Machine-learning estimates, not calculations

When a complex of a Pt atom occupying a Si site and an extra, interstitial Mn atom in diamond cubic Si (Fd-3m) is calculated with ML-estimated HSE06 (remark: shallow levels aren't counted), the energy of the +1/0 transition above the valence band top is 0.67 eV.

When Sr on Al's site next to Ta on Al's site in α-Al2O3 (R-3c) is calculated with ML-estimated HSE06 (remark: shallow levels aren't counted), the transition level above valence band (-2/-3) is 7.8 eV.

When Si replacing a C atom next to a K_i interstitial in diamond is calculated with ML-estimated HSE06 (remark: shallow levels aren't counted), the position of the +1/-1 level above the VBM is 5.27 eV.

When an Al_Si substitution next to a palladium atom occupying a silicon site in 4H-SiC is calculated with estimated HSE06 (remark: shallow levels aren't counted), the E(-2/-3) − E_VBM is 2.81 eV.

When substitutional In on the Ga site in the first coordination shell of Li substituting for Ga in β-Ga2O3 is calculated with surrogate HSE06 (remark: shallow levels aren't counted), the position of the -1/-2 level above the VBM is 1.63 eV.

When Cl on As's site next to Mg on Ga's site in cubic GaAs is calculated with ML-HSE06 (remark: shallow levels aren't counted), the +1/-1 ionization level above the VBM is 1.23 eV.

We ran ML-estimated HSE06 on C replacing a Ga atom paired with substitutional O on the Sb sublattice in zinc-blende GaSb (remark: shallow levels aren't counted) and found that its location of ε(+2/+1) above the valence band edge is 0.09 eV.

When the Ga_Zr-Ge_Zr complex in HfZrO4 (Pc) (an ordered alloy) is calculated with ML-predicted HSE06 (remark: shallow levels aren't counted), the transition level above valence band (+1/0) is 0.73 eV.